Machine-learned estimates follow: all values approximate what the named method would give, and none is a calculation or measurement. Some random noise has been added.

Method: ML-hybrid DFT (HSE06); property: binding energy (positive if they attract) (between neutral defects); structure: Se at a substitutional site complexed with Te at a substitutional site in Si-I; value: about 1.32 eV.
For the capture energy (drop in energy on adding one neutral interstitial to the neutral cluster) of the Al interstitial held at a vacancy with two Ge on neighbouring lattice sites in elemental silicon, ML-hybrid DFT (HSE06) yields 6.25 eV.
This section concerns a single P2B2V defect in diamond cubic Si (Fd-3m), whose total neutral-cluster binding energy in ML-hybrid DFT (HSE06) is 4.40 eV.
Modelling Na on Ge's site next to interstitial Cu in diamond-cubic Ge (Fd-3m) with ML-hybrid DFT (HSE06), one finds that the binding energy for neutral pair from neutral constituents (energy cost of separating the pair) is 2.5 eV.
In ML-hybrid DFT (HSE06), the total binding energy (neutral cluster relative to all its separate neutral parts, positive if bound) associated with a vacancy with one As and three Be on neighbouring lattice sites in Si-I is 6.4 eV.
Result for one Cr atom in an interstitial position added to a vacancy with two Ga on neighbouring lattice sites in diamond cubic silicon, ML-hybrid DFT (HSE06) level, capture energy (drop in energy on adding one neutral interstitial to the neutral cluster): about 2.5 eV.
If ML-hybrid DFT (HSE06) is used for an extra Pd atom between lattice sites trapped by a vacant site bordered by two As in substitutional positions in Ge, the resulting attachment energy (one extra neutral interstitial joining a neutral cluster, positive if bound) is 3.1 eV.
Q: What is the ML-hybrid DFT (HSE06) binding energy of the complex for neutral defects (positive if bound) for a complex of silicon-site iron and silicon-site vanadium in zinc-blende SiGe (ordered alloy)? A: about 1.5 eV.
According to ML-hybrid DFT (HSE06), the binding energy (positive if they attract) (between neutral defects) for an aluminum–nickel defect pair (Alᵢ–Ni(Ge)) in diamond-cubic Ge equals about 2.47 eV.
Note on Ge-site Sb complexed with a Pt interstitial defect (Sb_Ge–Ptᵢ) in zinc-blende SiGe (an ordered alloy): binding energy of the complex (neutral defects, positive = bound) with ML-hybrid DFT (HSE06) is about 0.5 eV.
What does ML-hybrid DFT (HSE06) give for the binding energy of the complex for neutral pair from neutral constituents (positive = bound) of a Zr–Al defect pair (Zr_Ge–Al_i) in zinc-blende Si0.5Ge0.5 (ordered alloy phase)? about 3.31 eV.
The table lists the ML-hybrid DFT (HSE06) binding energy (positive = bound) for neutral pair from neutral constituents for F on Si's site next to Nb on Si's site in diamond cubic Si (Fd-3m) as about 3.0 eV.
The ML-hybrid DFT (HSE06) data give the binding energy (positive if they attract) (between neutral defects) for germanium-site carbon adjacent to silicon-site cobalt (CGe–CoSi) in zinc-blende SiGe (an ordered alloy) as about 0.56 eV.
Checked the ML-hybrid DFT (HSE06) attachment energy (one extra neutral interstitial joining a neutral cluster, positive if bound) for the N_i defect added to the Al2V cluster in germanium and got 4.79 eV.
Turning to a dopant-vacancy complex of composition Bi4V in diamond cubic Si with an extra Fe atom between lattice sites attached, the ML-hybrid DFT (HSE06) interstitial trapping energy (energy before capture minus energy after, neutral charge states throughout) amounts to about 1.1 eV.
